Values estimated by a neural network for possibly hypothetical materials (not calculations):

ML-r²SCAN+rVV10 run on Pm-3m PbTiO3(100) on I4/mmm Sr4P2O(001) (remark: this method failed a lab check) finished: work of separation = 1.57 J/m²
ML-r²SCAN+rVV10 run on SrSe(100) (Fm-3m)/InSe(0001) (R3m) (remark: this method failed a lab check) finished: work of separation = 0.29 J/m²